Rough figures, taken from calculations and perturbed at random.

For monolayer Mo0.75W0.25Se2 stacked on monolayer PtSeS (remark: this method failed a lab check: barrier for holes), we find the approximate r²SCAN+rVV10 with HSE06 band edges barrier height for holes going from PtSeS to Mo0.75W0.25Se2 to be -0.95 eV.
Based on approximate r²SCAN+rVV10 with HSE06 band edges, the barrier height for holes going from HfS2 to CF for CF on HfS2 (remark: this method failed a lab check: barrier for holes) is estimated at about 2.14 eV.
Note that the approximate r²SCAN+rVV10 with HSE06 band edges barrier height for holes going from GaS to HfS2 for HfS2 on GaS (remark: this method failed a lab check: barrier for holes) is 0.2 eV.
If you need the barrier height for holes going from WS2 to YOBr for monolayer YOBr stacked on monolayer WS2 (remark: this method failed a lab check: barrier for holes), approximate r²SCAN+rVV10 with HSE06 band edges gives 2.37 eV.
The barrier height for holes going from PtSSe to Mo0.5W0.5Se2 that approximate r²SCAN+rVV10 with HSE06 band edges assigns to monolayer Mo0.5W0.5Se2 stacked on monolayer PtSSe (remark: this method failed a lab check: barrier for holes) is -0.73 eV.
As for monolayer BiOBr stacked on monolayer MoSi2N4 (remark: this method failed a lab check: barrier for holes), the barrier height for holes going from MoSi2N4 to BiOBr with approximate r²SCAN+rVV10 with HSE06 band edges comes out at about 1.34 eV.
Estimated barrier height for holes going from Mo0.75W0.25Te2 to WSeS for monolayer WSeS stacked on monolayer Mo0.75W0.25Te2 (remark: this method failed a lab check: barrier for holes) (approximate r²SCAN+rVV10 with HSE06 band edges): about 0.3 eV.
Based on approximate r²SCAN+rVV10 with HSE06 band edges, the barrier height for holes going from MoS2 to antimonene for antimonene on MoS2 (remark: this method failed a lab check: barrier for holes) is estimated at about -1.00 eV.
In the case of monolayer PdSe2 stacked on monolayer TiNBr (remark: unreliable, as it has next to no gap; this method failed a lab check: barrier for holes), the barrier height for holes going from TiNBr to PdSe2 from approximate r²SCAN+rVV10 with HSE06 band edges is -0.84 eV.
Within approximate r²SCAN+rVV10 with HSE06 band edges, the barrier height for holes going from BiBrTe to PtS2 for monolayer PtS2 stacked on monolayer BiBrTe (remark: this method failed a lab check: barrier for holes) comes to 1.01 eV.
This section concerns monolayer PtSTe stacked on monolayer SnS (remark: this method failed a lab check: barrier for holes), whose barrier height for holes going from SnS to PtSTe in approximate r²SCAN+rVV10 with HSE06 band edges is about -0.10 eV.
Modelling MoTeSe on MoSeTe (remark: this method failed a lab check: barrier for holes) with approximate r²SCAN+rVV10 with HSE06 band edges, one finds that the barrier height for holes going from MoSeTe to MoTeSe is about 0.9 eV.
The table lists the approximate r²SCAN+rVV10 with HSE06 band edges barrier height for holes going from HfNI to PbI2 for monolayer PbI2 stacked on monolayer HfNI (remark: this method failed a lab check: barrier for holes) as 1.4 eV.
System: monolayer ZrSSe stacked on monolayer WSe2 (remark: this method failed a lab check: barrier for holes); functional: approximate r²SCAN+rVV10 with HSE06 band edges; barrier height for holes going from WSe2 to ZrSSe: about 0.65 eV.
For monolayer PtSSe stacked on monolayer WSeTe (remark: this method failed a lab check: barrier for holes), the approximate r²SCAN+rVV10 with HSE06 band edges barrier height for holes going from WSeTe to PtSSe is about 1.7 eV.
With the approximate r²SCAN+rVV10 with HSE06 band edges functional, the barrier height for holes going from HfSe3 to WSi2N4 for WSi2N4 on HfSe3 (remark: this method failed a lab check: barrier for holes) works out to about 0.02 eV.
